According to ML-DFT (r2SCAN), a neutral N vacancy in In7BN8 in Cm (N-rich) has a formation energy of -0.04 eV.

According to ML-DFT (r2SCAN), the ZnNi3GdB(0 1 0) surface in Cmmm has a work function of 3.65 eV.

According to ML-DFT (r2SCAN), V_Ca^{×} in Ca2Si5N8 in Pmn2_1 (Ca-rich) has a formation energy of 6.91 eV.

At the ML-r2SCAN+rVV10 level, In0.51Si0.32W0.17O1.915 glass (remark: a learned potential made the glass) shows a density of 5.42 g/cm³.